{"compound": "CaCd3S4", "space_group": "#156", "method": "ML-hybrid DFT (HSE06)", "predicted VBM–CBM gap [eV]": 2.54}
{"compound": "InSBr", "space_group": "P21/c", "method": "ML-hybrid DFT (HSE06)", "predicted VBM–CBM gap [eV]": 3.13}
{"compound": "K2CaSi4", "space_group": "#59", "method": "ML-hybrid DFT (HSE06)", "predicted VBM–CBM gap [eV]": 1.65}
{"compound": "Ba3AsN", "space_group": "#33", "method": "ML-hybrid DFT (HSE06)", "predicted VBM–CBM gap [eV]": 1.41}
{"compound": "CdIn2Se2S2", "space_group": "#61", "method": "ML-hybrid DFT (HSE06)", "predicted VBM–CBM gap [eV]": 2.12}
{"compound": "ZrFeCoF9", "space_group": "#71", "method": "ML-hybrid DFT (HSE06)", "predicted VBM–CBM gap [eV]": 3.41}
{"compound": "Hf2Co2ZnBi", "space_group": "#122", "method": "ML-hybrid DFT (HSE06)", "predicted VBM–CBM gap [eV]": 0.11}
{"compound": "Y7LuGa8O24", "space_group": "#146", "method": "ML-hybrid DFT (HSE06)", "predicted VBM–CBM gap [eV]": 5.77}
{"compound": "C20H19F", "space_group": "#2", "method": "ML-hybrid DFT (HSE06)", "predicted VBM–CBM gap [eV]": 3.92}
{"compound": "CsTlTe7As7Ir7", "space_group": "P213", "method": "ML-hybrid DFT (HSE06)", "predicted VBM–CBM gap [eV]": 0.96}
{"compound": "Na8MnZnMoN7", "space_group": "I222", "method": "ML-hybrid DFT (HSE06)", "predicted VBM–CBM gap [eV]": 1.92}
{"compound": "Be2GeO4", "space_group": "#58", "method": "ML-hybrid DFT (HSE06)", "predicted VBM–CBM gap [eV]": 5.77}
{"compound": "TbAsOSe2", "space_group": "#14", "method": "an ML model of an optimally tuned hybrid with spin-orbit coupling", "remark": "4f levels left out", "predicted VBM–CBM gap [eV]": 1.51}
{"compound": "Hg5In2S8", "space_group": "I-4m2", "method": "ML-DD-r2SCANH with spin-orbit coupling", "predicted VBM–CBM gap [eV]": 1.22}
{"compound": "Lu2NbB5O13", "space_group": "#163", "method": "ML-hybrid DFT (HSE06)", "predicted VBM–CBM gap [eV]": 4.63}
{"compound": "CeSb (cerium antimonide)", "space_group": "#221", "method": "ML-hybrid DFT (HSE06)", "predicted VBM–CBM gap [eV]": 0.00}
{"compound": "Rb3LaSc2Se6", "space_group": "#12", "method": "ML-hybrid DFT (HSE06)", "predicted VBM–CBM gap [eV]": 2.60}
{"compound": "Li2SnF6 (lithium hexafluorostannate)", "space_group": "#136", "method": "ML-hybrid DFT (HSE06)", "predicted VBM–CBM gap [eV]": 7.73}
{"compound": "La2SnBiF15", "space_group": "Pnma", "method": "ML-hybrid DFT (HSE06)", "predicted VBM–CBM gap [eV]": 4.41}
{"compound": "Na18Hf5Cd2O21", "space_group": "#2", "method": "ML-hybrid DFT (HSE06)", "predicted VBM–CBM gap [eV]": 4.20}
{"compound": "Sr7Te3SO7", "space_group": "#63", "method": "ML-hybrid DFT (HSE06)", "predicted VBM–CBM gap [eV]": 2.26}
{"compound": "AgPb(BF4)F2", "space_group": "#1", "method": "ML-hybrid DFT (HSE06)", "predicted VBM–CBM gap [eV]": 4.97}
{"compound": "Sr2Zr7O16", "space_group": "R-3", "method": "ML-HSEsol", "predicted VBM–CBM gap [eV]": 5.66}
{"compound": "Cs9Cr31Te30", "space_group": "#1", "method": "ML-hybrid DFT (HSE06)", "predicted VBM–CBM gap [eV]": 0.23}
{"compound": "MoN2F4", "space_group": "P-1", "method": "ML-hybrid DFT (HSE06)", "predicted VBM–CBM gap [eV]": 2.23}
{"compound": "SrZnF4", "space_group": "I41/a", "method": "ML-hybrid DFT (HSE06)", "predicted VBM–CBM gap [eV]": 7.67}
{"compound": "Nb3Si2Te3C2O16", "space_group": "#215", "method": "ML-GW (G0W0@r2SCAN)", "predicted VBM–CBM gap [eV]": 1.30}
{"compound": "ZrO(SeO4)", "space_group": "#15", "method": "ML-hybrid DFT (HSE06)", "predicted VBM–CBM gap [eV]": 4.77}
{"compound": "NdLuY2O6", "space_group": "Pmc21", "method": "ML-DD-RSH-CAM", "remark": "4f levels left out", "predicted VBM–CBM gap [eV]": 7.30}
{"compound": "AuGaZrO4", "space_group": "#216", "method": "ML-hybrid DFT (HSE06)", "predicted VBM–CBM gap [eV]": 1.52}
{"compound": "Y3Cr3Fe4Si2Ge6", "space_group": "#1", "method": "ML-hybrid DFT (HSE06)", "predicted VBM–CBM gap [eV]": 0.00}
{"compound": "Sn8TeSe7N8", "space_group": "#187", "method": "ML-hybrid DFT (HSE06)", "predicted VBM–CBM gap [eV]": 0.65}